All values below are estimates from a machine-learned model of what the named method would give, not calculations or measurements. Some random noise has been added.

Using estimated r2SCAN, we find that the best-site segregation energy for Pt at an interstitial site located at the Si(001)/WSi2 boundary (remark: an idealized interface) is -2.56 eV.
The estimated r2SCAN segregation energy (negative when the best interface site is more stable than a site inside the semiconductor) for a single O interstitial at the interface between Y5Si3 and Ge(001) (remark: an idealized interface) is -4.48 eV.
With estimated r2SCAN, the segregation energy per atom (most stable interface position minus a position inside the semiconductor) for a substitutional Zn atom located at the Ge(001)/Sb boundary (remark: an idealized interface) is about -1.8 eV.
The estimated r2SCAN segregation energy (best interface site versus semiconductor bulk, negative values favour pile-up) for one Al atom in place of a host Si atom at the interface that Si(001) forms with amorphous Si0.7Ge0.3O2 (remark: an idealized interface; a learned potential made the glass) is about -2.48 eV.
Result for the O interstitial in the interfacial region of TiSi/Ge(110) (remark: an idealized interface), estimated r2SCAN level, bulk-to-interface segregation energy: about -1.9 eV.
The segregation energy (dopant energy at the best interface site minus that inside the semiconductor) for B at a site normally held by Si at the Ti3Cu4/Si(110) interface (remark: an idealized interface), according to estimated r2SCAN, is -1.4 eV.
Within estimated r2SCAN, the segregation energy (energy change on moving the dopant from inside the semiconductor to its most stable interface site) for Al on a host lattice site where LuSi meets SiGe(001) (remark: an idealized interface) comes to about -0.83 eV.
For the segregation energy (minimum dopant energy over interface sites minus its energy within the semiconductor) of an interface between Ta2AlC and Si(111) containing a single Fe interstitial (remark: an idealized interface), estimated r2SCAN yields about -2.4 eV.
Method: estimated r2SCAN; property: energy of segregation (dopant at the optimal interface site minus dopant in the semiconductor); structure: a single W interstitial at the plane of contact between NbIr (relaxed from COD 2310164) and Si(001) (remark: an idealized interface); value: -2.55 eV.
Turning to Pd at an interstitial site at the interface of La5Si3 on Ge(111) (remark: an idealized interface), the estimated r2SCAN solute segregation energy (energy with the dopant at its preferred interface site less that with it in the semiconductor) amounts to -1.8 eV.
